Learned estimates of DFT results for materials that may not exist.

1. glassy Ge3Se59Te38: ML-r²SCAN+rVV10 (remark: a learned potential made the glass) mean coordination number (MCN) 2.2
2. glassy Si55B26H13C6 (ρ = 2.581 g/cm³): ML-r²SCAN+rVV10 (remark: a learned potential made the glass; the potential biases the coordination) mean coordination number (MCN) 4.5
3. glassy Si5Te95: ML-r²SCAN+rVV10 (remark: a learned potential made the glass) mean coordination number (MCN) 2.3
4. glassy C41Y59 (ρ = 2.660 g/cm³): ML-r²SCAN+rVV10 (remark: a learned potential made the glass; the potential biases the coordination) mean coordination number (MCN) 6.6